Values estimated by a neural network (not calculations):

tetragonal Mg2Rh3As (P4/nmm) | ML-r2SCAN | ρ(300 K) 12.2 uOhm cm
rhombohedral ScNbN2 (R-3m) | ML-r2SCAN | ρ(300 K) 30.5 uOhm cm
trigonal Pd2InSc3 (P-3m1) | ML-r2SCAN | ρ(300 K) 40.4 uOhm cm
rhombohedral Ta9Al4B2C3 (R-3m) | ML-PBEsol | ρ(300 K) 30.8 uOhm cm
Y3NbVGa2C2 (Cmcm) | ML-r2SCAN | ρ(300 K) 93 uOhm cm
orthorhombic Ti6Ni5Rh4 (Pbcn) | ML-r2SCAN | ρ(300 K) 74 uOhm cm
CoN2 (C2/c) | ML-r2SCAN | ρ(300 K) 39.1 uOhm cm
tetragonal SrPd2SB (P4mm) | ML-r2SCAN | ρ(300 K) 28.5 uOhm cm
monoclinic Sc6O2S (C2/m) | ML-PBEsol with spin–orbit coupling | ρ(300 K) 71 uOhm cm
hexagonal NdYIn5Rh (P6_3/m) | ML-r2SCAN | ρ(300 K) 28.3 uOhm cm
hexagonal Ni3Sc2Y (P-6m2) | ML-r2SCAN | ρ(300 K) 27.3 uOhm cm
hexagonal DyZnGa (P6_3mc) | ML-PBEsol | ρ(300 K) 19.1 uOhm cm
cubic LaTl3 (Pm-3m) | ML-PBEsol | ρ(300 K) 20.9 uOhm cm
cubic Ti3W (Fm-3m) | ML-PBEsol with spin–orbit coupling | ρ(300 K) 66 uOhm cm
monoclinic Co6Ir2O (P2_1/c) | ML-r2SCAN | ρ(300 K) 47 uOhm cm
tetragonal Y4RuIr3 (I4/mmm) | ML-PBEsol with spin–orbit coupling | ρ(300 K) 6.3 uOhm cm